Estimates only: a machine-learned model predicted what each named method would give, and no value below is a calculation or measurement. Some random noise has been added.

According to surrogate r2SCAN meta-GGA, the segregation energy for substitutional B on the Si site located at the Si (100)/TiPdGe (relaxed from COD 8102974) boundary (remark: an idealized interface) equals -1.2 eV.
Question: For the Rh (111)/Sr2TiO4 (001) junction incorporating 6.0 H atoms per square nanometre (remark: not checked against measurements), what is the work of separation after relaxation in surrogate r2SCAN meta-GGA? Answer: 0.9 J m-2.
Estimated segregation energy per atom (most stable interface position minus a position inside the semiconductor) for the Se-on-Si substitution at an interface site in the CaGe2 (CaSi2 type)/Si (111) stack (remark: an idealized interface) (surrogate r2SCAN meta-GGA): about -1.2 eV.
In the case of the Ti5Si3/SiGe (100) heterointerface hosting the N-on-Si substitution (remark: an idealized interface), the best-site segregation energy from surrogate r2SCAN meta-GGA is about -4.4 eV.
If you need the E_bind for neutral defects (isolated defects minus complex) for Nb on B's site next to Y on B's site in cubic BAs (F-43m), surrogate HSE06 hybrid DFT gives 1.2 eV.
For the Ag-P pair (Ag_Y–P_O) in C-type Y2O3, the binding energy (positive if they attract) (between neutral defects) expected from surrogate HSE06 hybrid DFT is 3.25 eV.
Question: For a single Na interstitial held at a vacancy with three S on neighbouring lattice sites in Si-I, what is the sequential binding energy (energy with which the preformed neutral cluster holds one further neutral interstitial) in surrogate HSE06 hybrid DFT? Answer: about 2.8 eV.
With exchange and correlation described by surrogate r2SCAN meta-GGA, the work of separation (relaxed, with the impurity staying on whichever surface gives the lower energy) for the NiAl (110)/VSi2 (11-21) boundary decorated with an amount of Si equivalent to 0.45 ML (remark: not checked against measurements) is 1.8 J m-2.
